Estimated by a model fitted to DFT

Crystal & Symmetry & System & Method & Result \\
\hline
Hf1 O2 & Pca2$_1$, #29 & substitutional Si on the Hf site complexed with Ni at an interstitial site & ML-HSE06 & pairing energy ((Si$_\text{Hf}$–Ni$_\text{i}$) (q = 0) formed from Si$_\text{Hf}$ (q = 0) + Ni$_\text{i}$ (q = 0), positive if bound) 1.31 eV \\
wurtzite GaN & P63mc & Ag on Ga's site next to interstitial H & ML-predicted HSE06 & pairing energy (Fermi energy at the valence band edge, positive if bound) 0.68 eV \\
zincblende SiC & - & vacancy on the C sublattice complexed with Na at an interstitial site & surrogate HSE06 & pairing energy ((V$_\text{C}$–Na$_\text{i}$) (q = +3) formed from V$_\text{C}$ (q = +2) + Na$_\text{i}$ (q = +1), positive if bound) -0.4 eV \\